Machine-learning estimates, not calculations

[ML-predicted r2SCAN+rVV10] Pm-3m Sc3InN(110) on I4/mmm Hf3Te2(001): W_sep = 1.22 J/m2
[ML-predicted r2SCAN+rVV10] P21/m HfSe3(101) on Fm-3m Mg2Ge(111): W_sep = 0.89 J/m2
[ML-predicted r2SCAN+rVV10] film of rock-salt NdTe (100) on hexagonal VP (10-10): W_sep = 1.42 J/m2
[ML-predicted r2SCAN+rVV10] film of cubic ZnSe (110) on orthorhombic ThS2 (100): W_sep = 0.39 J/m2